Neural-network predictions (not simulated directly)

According to ML-HSE06+SOC, the ZnCdSe (56.25% Zn)/Hg0.1875Zn0.25Cd0.3125Mg0.25Se heterojunction grown on In0.125Ga0.875As(001) (remark: this method failed a lab check) has an electron barrier from the first layer into the second of -0.23 eV.
According to ML-HSE06+SOC, In0.875Ga0.125As/In0.125Al0.875Sb on InP(001) (remark: this method failed a lab check) has an electron barrier from the first layer into the second of 1.00 eV.
According to ML-HSE06+SOC, the In0.25Ga0.75As0.25Sb0.75/GaSb heterojunction grown on InAs(110) (remark: this method failed a lab check) has an electron barrier from the first layer into the second of 0.39 eV.
At the ML-HSE06+SOC level, In0.5625Al0.1875Ga0.25As0.625P0.375/In0.5Ga0.5As on GaAs(001) (remark: this method failed a lab check) shows an electron barrier from the first layer into the second of -0.29 eV.
At the ML-HSE06+SOC level, InP/Al0.75Ga0.25As on InP(110) (remark: this method failed a lab check) shows an electron barrier from the first layer into the second of 0.43 eV.
According to ML-HSE06+SOC, the InGaSb (25% In)/GaAsSb (31.25% Sb) heterojunction grown on In0.125Al0.875Sb(001) (remark: this method failed a lab check) has an electron barrier from the first layer into the second of -0.50 eV.
At the ML-HSE06+SOC level, the AlAsP (50% P)/AlGaAs (81.25% Al) heterojunction grown on GaAs0.875P0.125(001) (remark: this method failed a lab check) shows an electron barrier from the first layer into the second of 0.31 eV.
According to ML-HSE06+SOC, the InP/In0.5Al0.5As0.5Sb0.5 heterojunction grown on InP(001) (remark: this method failed a lab check) has an electron barrier from the first layer into the second of 0.50 eV.
According to ML-HSE06+SOC, the InPSb (18.75% Sb)/Al0.875Ga0.125As0.25Sb0.75 heterojunction grown on In0.25Al0.75As(001) (remark: this method failed a lab check) has an electron barrier from the first layer into the second of 0.53 eV.
At the ML-HSE06+SOC level, Si0.28125Ge0.71875/Si0.875Ge0.125 on Si0.25Ge0.75(110) (remark: this method failed a lab check) shows an electron barrier from the first layer into the second of -0.38 eV.
According to ML-HSE06+SOC, the InAlAs (31.25% In)/In0.875Ga0.125As0.3125P0.6875 heterojunction grown on InP(110) (remark: this method failed a lab check) has an electron barrier from the first layer into the second of -0.54 eV.
According to ML-HSE06+SOC, the In0.1875Al0.25Ga0.5625As/ZnMgS (25% Zn) heterojunction grown on GaAs0.75P0.25(110) (remark: this method failed a lab check) has an electron barrier from the first layer into the second of 0.23 eV.